ML estimates for real and hypothetical materials (not first-principles results).

Q: What does an ML model of a learned potential give for a-Si30.4Sc4.9O57.5N7.1?
A: The mass density is 2.46 g/cm3.